Task: estimate the ML-DFT-r2SCAN result for Ag2MnS4 in #150.
Answer: estimated band gap 0.0 eV

Q: What does ML-DFT-r2SCAN give for La5Mg2N6 in #194?
A: The estimated band gap is 0.0 eV.

Q: What does ML-r2SCAN+rVV10 give for CsBaThPd3S8 in #8?
A: The estimated band gap is 0.8 eV.

Task: estimate the ML-DFT-r2SCAN result for Zn3AsTe2 in #9.
Answer: estimated band gap 0.0 eV

Task: estimate the ML-OFR2 result for Mn2Si2NiSn in P21/m.
Answer: estimated band gap 0.0 eV

Q: What does ML-DFT-r2SCAN give for RbBa4Ge2ON5 in P1?
A: The estimated band gap is 2.0 eV.

Task: estimate the ML-DFT-r2SCAN result for LaMg6Al2 in #123.
Answer: estimated band gap 0.0 eV

Q: What does ML-r2SCAN+rVV10 give for Ag2PbBr4 in #42?
A: The estimated band gap is 2.4 eV.

Q: What does ML-DFT-r2SCAN give for TaMg2CrN4 in #31?
A: The estimated band gap is 0.4 eV.

Task: estimate the ML-DFT-r2SCAN result for Cr2GeVSe6 in #6.
Answer: estimated band gap 0.0 eV

Q: What does ML-DFT-r2SCAN give for MnTi4Se8 in C2/m?
A: The estimated band gap is 0.0 eV.

Task: estimate the ML-DFT-r2SCAN result for Pd2Au6Bi in #139.
Answer: estimated band gap 0.0 eV

Task: estimate the ML-DFT-r2SCAN result for Ti8VMg18 in #82.
Answer: estimated band gap 0.0 eV

Q: What does ML-DFT-r2SCAN give for Ta3Mg5 in #65?
A: The estimated band gap is 0.0 eV.

Task: estimate the ML-r2SCAN+rVV10 result for Mg4Al6Se13 in #217.
Answer: estimated band gap 3.0 eV

Q: What does ML-DFT-r2SCAN give for Sr4Mg12Bi5Au5 in I4/mmm?
A: The estimated band gap is 0.0 eV.